Estimated by a model fitted to DFT

| Formula | Space group | Case | Theory | Remark | Result |
|---|---|---|---|---|---|
| low quartz (SiO2) | - | nearest-neighbour configuration of Y substituting for Si and interstitial N | estimated HSE06 | shallow levels aren't counted | position of the -1/-2 level above the VBM 5.36 eV |
| diamond cubic Si | Fd-3m | 1NN complex of an interstitial Fe atom with the C interstitial | ML-HSE06 | shallow levels aren't counted | ε(+1/0) referenced to the valence band edge 0.33 eV |